These calculated values have been blurred a little, so none is exact.

With approximate DFT-r2SCAN, the vacancy formation energy for Mn migration by the vacancy mechanism in Mo (Im-3m, bcc, on Mo's site, paired with a vacancy of Mo) is about 2.81 eV.
For reference, the approximate PBE0 binding energy (positive if they attract) (S_O(0) + K_i(+1) → S_O–K_i(+1)) for the Kᵢ-S_O associate in α-quartz silicon dioxide (remark: S_O–K_i(+1) is lower with its parts further apart) is about 0.28 eV.
Property: metastable transition level above valence band (+2/+1); system: O on N's site next to interstitial F in wurtzite GaN (P63mc) (remark: O_N–F_i(+2) can rearrange into a lower defect); approximate DFT-HSE06 value: about 0.68 eV.
The entry for Zn-doped Mo at 500 K records the approximate DFT-r2SCAN segregation energy at the deepest site as about -1.02 eV.
Approximate DFT-HSE06 binding energy (positive if they attract) (between neutral defects) for the Cd_Ga-Cd_Ga associate in GaN (gallium(III) nitride): -0.2 eV.
